The (110) surface of MnBi2S4 (space group Ama2) was studied in ML-r²SCAN+rVV10, where its surface energy equals 0.50 J/m².
Within ML-DFT (r2SCAN), tetragonal CdCoS2(102) surface (space group I-42d) is found to have a surface energy of 0.61 J/m².